Estimated by a model fitted to DFT

Mg at a Ga site next to a Mn atom at an interstitial site in wurtzite GaN was studied in ML-predicted HSE06, where its binding energy (positive if they attract) (between neutral defects) equals 3.09 eV.
A complex of O at a N site and a K interstitial in bulk hexagonal BN was studied in ML-estimated HSE06, where its binding energy when E_F lies at the valence band's top equals -1.56 eV.
Within ML-estimated HSE06, Cl occupying one C site and substitutional Ga on the C site on neighbouring sites in C (Fd-3m) is found to have a binding energy of the +2 complex of 4.28 eV.
A single F atom replacing O and substitutional Te on the O site side by side in anatase TiO2 (I41/amd) was studied in surrogate HSE06, where its energy lowering upon pairing, F_O(+1) + Te_O(0) → F_O–Te_O(+1) equals 0.19 eV.
The Cl_C-Cl_C complex in 4H-SiC (P63mc) was studied in ML-estimated HSE06, where its binding energy of the -1 complex equals 0.93 eV.
I in place of one N atom paired with a Li atom occupying a Si site in β-Si3N4 (P63/m) was studied in ML-estimated HSE06, where its binding energy (attraction positive) for I_N(+2) + Li_Si(-3) → I_N–Li_Si(-1) equals 4.3 eV.
Within estimated HSE06, an In_Zn substitution next to La replacing a Zn atom in wurtzite ZnO is found to have a complex binding energy for total charge +2 of -0.43 eV.
Within ML-estimated HSE06, the Zn_Hf-Co_i complex in HfZrO4 (Pc) (an ordered alloy) is found to have a charge-conserving binding energy for Zn_Hf(-1) + Co_i(+3) → Zn_Hf–Co_i(+2) of 2.21 eV.
Within ML-predicted HSE06, the Mn interstitial next to interstitial C in silicon is found to have an equilibrium binding energy at the conduction band's bottom of 2.23 eV.
Within ML-estimated HSE06, a nearest-neighbor pair of tellurium at an oxygen site and substitutional sodium on the zirconium sublattice in monoclinic ZrO2 is found to have a binding energy (positive if they attract) (Fermi level at mid-gap) of 1.25 eV.
Within ML-estimated HSE06, a nearest-neighbor pair of a Li atom at an interstitial site and Te at a Ge site in germanium is found to have a complex binding energy with E_F at mid-gap of -0.56 eV.
A nearest-neighbor pair of interstitial O and a Co interstitial in hexagonal La2O3 was studied in ML-HSE06, where its defect-pair binding energy for Co_i(+1) + O_i(-2) → Co_i–O_i(-1) equals 0.68 eV.
A nearest-neighbor pair of substitutional Si on the S sublattice and Ag in place of one Mo atom in molybdenite (MoS2) (P63/mmc) was studied in ML-HSE06, where its binding energy in the neutral charge state equals 1.45 eV.
A complex of an extra N atom between lattice sites and Cd occupying one Ga site at nearest-neighbour separation in beta-Ga2O3 (C2/m) was studied in ML-estimated HSE06, where its neutral complex dissociation energy equals 2.1 eV.
Within ML-predicted HSE06, one F atom in an interstitial position paired with In substituting for Y at nearest-neighbour distance in bixbyite Y2O3 is found to have an equilibrium binding energy at the conduction band's bottom of -0.28 eV.
Within surrogate HSE06, a nearest-neighbor pair of an extra, interstitial potassium atom and substitutional tungsten on the hafnium sublattice in monoclinic HfO2 is found to have a binding energy associated with W_Hf(0) + K_i(+1) → W_Hf–K_i(+1) of 0.17 eV.
Si on Ga's site next to interstitial N in crystalline InGaZnO4, with Ga and Zn ordered in rows was studied in surrogate HSE06, where its charge-neutral pair binding energy equals 1.48 eV.
Within ML-estimated HSE06, boron at a silicon site paired with indium on the silicon site in orthorhombic Si2N2O is found to have a complex binding energy for total charge -1 of 0.66 eV.
Within ML-HSE06, an extra, interstitial manganese atom next to a Na_i interstitial in alpha-quartz GeO2 is found to have a binding energy (positive if they attract) (Mn_i(+2) + Na_i(+1) → Mn_i–Na_i(+3)) of -1.08 eV.
Within ML-HSE06, In on Mg's site next to Sr on Mg's site in rock-salt MgO is found to have an energy lowering upon pairing, In_Mg(0) + Sr_Mg(0) → In_Mg–Sr_Mg(0) of 0.01 eV.
A complex of Hf on the In site and a Li atom occupying an In site in c-In2O3 was studied in ML-predicted HSE06, where its neutral binding energy equals 2.27 eV.
Within ML-predicted HSE06, the C_N-K_i pair in wurtzite AlN is found to have a binding energy (positive if they attract) (C_N(+1) + K_i(+1) → C_N–K_i(+2)) of -0.11 eV.
Within ML-HSE06, the Se_O-O_i complex in α-Al2O3 is found to have a binding energy of the pair in charge state +4 of 0.88 eV.
Within estimated HSE06, Nb replacing an In atom beside Mg substituting for In in zinc-blende InP (F-43m) is found to have a binding energy (positive if they attract) (Mg_In(-1) + Nb_In(+1) → Mg_In–Nb_In(0)) of 0.31 eV.
Within estimated HSE06, a nearest-neighbor pair of substitutional Nb on the Ga sublattice and N at an As site in zinc-blende GaAs is found to have a binding energy (positive if they attract) (N_As(0) + Nb_Ga(+1) → N_As–Nb_Ga(+1)) of 0.21 eV.
The Ge-on-Sn substitution and one H atom in an interstitial position side by side in rutile SnO2 (P42/mnm) was studied in surrogate HSE06, where its binding energy (positive if they attract) (Fermi level at the valence band's top) equals -0.09 eV.
A complex of a single La atom replacing Ga and the Zr-on-Ga substitution at nearest-neighbour separation in zinc-blende GaP was studied in ML-estimated HSE06, where its binding energy for E_F pinned at the valence band's top equals 0.12 eV.
The first-neighbour pair formed by Ag occupying one Si site and As on the Si sublattice in SiGe, ordered as zinc blende (the real alloy is random) was studied in surrogate HSE06, where its neutral binding energy equals 1.04 eV.
Within ML-HSE06, interstitial Cl and one Ge atom in place of a host Zn atom side by side in cubic ZnS is found to have a binding energy (positive if they attract) (Fermi level at the valence band's top) of -0.74 eV.
Within ML-predicted HSE06, the nearest-neighbour configuration of Sn at a site normally held by Sc and Mg substituting for Sc in C-type Sc2O3 is found to have a pair binding energy for a Fermi level at mid-gap of 0.31 eV.
A nearest-neighbor pair of antimony on the silicon site and a Ga_Si substitution in α-quartz SiO2 was studied in surrogate HSE06, where its charge-conserving binding energy for Ga_Si(-1) + Sb_Si(+1) → Ga_Si–Sb_Si(0) equals 1.16 eV.
Within ML-HSE06, a single Ca atom replacing Zn directly beside Nb at a site normally held by Zn in zinc-blende ZnSe is found to have a binding energy associated with Ca_Zn(0) + Nb_Zn(-1) → Ca_Zn–Nb_Zn(-1) of 0.04 eV.